Machine-learning estimates, not calculations

estimated HSE06 predicts that interstitial Cu and Pt at a site normally held by C on neighbouring sites in diamond (remark: shallow levels aren't counted) has a 0/-1 charge-state transition energy above the VBM of 3.11 eV.

ML-predicted HSE06 gives a Ca atom occupying a B site paired with a Cu_i interstitial in h-BN (P63/mmc) (remark: shallow levels aren't counted) a 0/-2 thermodynamic level (from VBM) of 5.37 eV.